Machine-learning estimates, not calculations

PrOI (001) [P4/nmm] covered by ZnTe (110) [F4̄3m] by ML-predicted r2SCAN+rVV10 → interface separation energy 0.19 J/m^2
BaWO₄ (101) [I4₁/a] covered by IrGe (011) [Pnma] by ML-predicted r2SCAN+rVV10 (remark: this method failed a lab check: work of separation) → interface separation energy 0.63 J/m^2
I4/m Nb5Te4(110) on P6/mmm YB2(11-20) by ML-predicted r2SCAN+rVV10 → interface separation energy 1.56 J/m^2
Fm-3m TiC(100) on Fd-3m YNi2(100) by ML-predicted r2SCAN+rVV10 → interface separation energy 3.12 J/m^2